Crystal	Symmetry	Method	Result
ZnCo₄Nb	F4̄3m, cubic	ML-r²SCAN	longitudinal sound velocity 5.36 km s⁻¹
Ni2AgS6	C2/m	ML-r²SCAN+rVV10	unscreened Drude plasma energy 1.98 eV
Mo₃Nb₅	P4/mmm, tetragonal	ML-r²SCAN	interband part of Im ε(ω) at a photon energy of 5 eV 20.2
Nb₃Hf₅	Immm, orthorhombic	ML-r²SCAN	cohesive energy 6.30 eV/atom